Approximate values: calculated results with some random noise added.

For reference, the approximate r2SCAN binding energy of the complex for As<sub>Te</sub>′ + V<sub>Te</sub><sup>×</sup> ⇌ (As<sub>Te</sub>-V<sub>Te</sub>)′ (positive = bound) for the (V<sub>Te</sub>–As<sub>Te</sub>) defect complex in sphalerite-type cadmium telluride (remark: the host may rearrange around As_Te–v_Te(-1)) is 0.1 eV.
Checked the approximate PBE0 binding energy of the complex for Li<sub>Zn</sub>′ + Sn<sub>In</sub><sup>•</sup> ⇌ (Li<sub>Zn</sub>-Sn<sub>In</sub>)<sup>×</sup> (positive = bound) for the (Sn<sub>In</sub>–Li<sub>Zn</sub>) defect complex in IGZO (P2/m, ordered alloy structure) and got about 0.5 eV.
The entry for the (F<sub>i</sub>–S<sub>O</sub>) defect complex in monoclinic hafnium oxide (remark: S_O–F_i(+5) can rearrange into a lower defect; the host may rearrange around S_O–F_i(+5); S_O–F_i(+5) may not be converged; S_O–F_i(+3) can rearrange into a lower defect; S_O–F_i can rearrange into a lower defect; the host may rearrange around S_O–F_i(+3)) records the approximate HSE06 charge-state transition level (+5/+3) under the CBM as 4.9 eV.
In the case of As- or P-site O at the In<sub>0.5</sub>Ga<sub>0.5</sub>As-on-InP(001) interface (0.72·10¹⁴ at./cm²), the E<sub>seg</sub> (relative to bulk InP) from approximate r2SCAN is about -0.02 eV.
Evaluating the hole injection barrier for a Ti<sub>3</sub>AlN (100)/PbTe (100) stack (remark: this method failed a lab check: a barrier's change between two metals on one substrate) with approximate r2SCAN+rVV10 with HSE06 band edges gives 0.56 eV.
Going by approximate r2SCAN, the charge-state transition level (-1/-2) referenced to the VBM for the (Nb<sub>W</sub>–C<sub>S</sub>) defect complex in 2H-tungsten disulfide (P6<sub>3</sub>/mmc) should be about 0.60 eV.
Evaluating the binding energy of the complex for Be<sub>Al</sub><sup>×</sup> + Ca<sub>Al</sub><sup>•</sup> ⇌ (Be<sub>Al</sub>-Ca<sub>Al</sub>)<sup>•</sup> (positive = bound) for Be on Al's site next to Ca on Al's site in wurtzite AlN (P63mc) (remark: the host may rearrange around Be_Al–Ca_Al(+1)) with approximate PBE0 gives about 0.78 eV.
Going by approximate HSE06, the binding energy of the complex for neutral pair from neutral constituents (positive = bound) for C on Si's site next to interstitial Na in diamond cubic Si (Fd-3m) (remark: the host may rearrange around C_Si–Na_i(0)) should be -0.55 eV.
The charge-state transition level (+1/0) referenced to the VBM that approximate PBE0 assigns to the Ca<sub>Al</sub> defect in 2H-aluminum nitride is about 1.14 eV.
For the (Re<sub>Mo</sub>–P<sub>S</sub>) defect complex in 2H-molybdenum disulfide (remark: the donor level of Re_Mo is probably too deep), the approximate HSE06 binding energy of the complex for neutral pair from neutral constituents (positive = bound) is about 1.88 eV.
In the approximate r2SCAN+rVV10 with HSE06 band edges description of a ThP (100)/OsAs<sub>2</sub> (010) stack (remark: this method failed a lab check: a barrier's change between two metals on one substrate), the electron injection barrier is about -0.05 eV.
The table lists the approximate PBE0 binding energy of the complex for Ta<sub>Hf</sub><sup>•</sup> + O<sub>i</sub><sup>×</sup> ⇌ (Ta<sub>Hf</sub>-O<sub>i</sub>)<sup>•</sup> (positive = bound) for the (O<sub>i</sub>–Ta<sub>Hf</sub>) defect complex in HZO (Pc, ordered alloy structure) as 0.00 eV.
[approximate r2SCAN+rVV10 with HSE06 band edges] The E<sub>c</sub>(top layer) - E<sub>c</sub>(bottom layer) for In2Se3-tet on MoSeTe is about -0.21 eV.
